Properties predicted by machine learning for materials that may not exist:

ML-r2SCAN with HSE06 band edges gives Na on Sc's site in NaScTi2O6 [R3] (in the growth that favours it most) (remark: further charges may be stable) an energy of defect formation with the Fermi level at the gap centre of 0.97 eV. ML-r2SCAN with HSE06 band edges gives a Mg substitutional on Sr (Mg_Sr) in SrF2 [Fm-3m, cubic] (in the growth that favours it most) (remark: further charges may be stable) an energy of defect formation with the Fermi level at the gap centre of 1.09 eV. ML-r2SCAN with HSE06 band edges gives N on O's site in C16H14O4 [P-1] (in the growth that favours it most) (remark: further charges may be stable) an energy of defect formation with the Fermi level at the gap centre of 1.79 eV. an ML model of the study of a defect (r2SCAN, against HSE06's band edges, with one trapped carrier's self-interaction removed) predicts that the H interstitial (H_i) in Si2(CN2)N2 [Aea2, orthorhombic] (remark: further charges may be stable) has an E_form (mid-gap Fermi level, growth conditions favoring the defect) of 1.82 eV. ML-r2SCAN with HSE06 band edges gives the Cl interstitial (Cl_i) in YIrF6 [R-3, rhombohedral] (in the growth that favours it most) (remark: further charges may be stable) an energy of defect formation with the Fermi level at the gap centre of 1.62 eV. ML-r2SCAN with HSE06 band edges gives a vacancy on the Cd sublattice (V_Cd) in CsCdCS3 [Cm, monoclinic] (in the growth that favours it most) (remark: further charges may be stable) an energy of defect formation with the Fermi level at the gap centre of 0.57 eV. ML-r2SCAN+rVV10 with HSE06 band edges predicts that a Sm-on-Cs antisite defect (Sm_Cs) in CsSmGeS4 [P212121, orthorhombic] (in the growth that favours it most) (remark: further charges may be stable) has an energy of defect formation with the Fermi level at the gap centre of 2.39 eV. ML-r2SCAN with HSE06 band edges gives the H interstitial (H_i) in Sr2SnO4 [Cmce, orthorhombic] (in the growth that favours it most) (remark: further charges may be stable) an energy of defect formation with the Fermi level at the gap centre of 0.36 eV.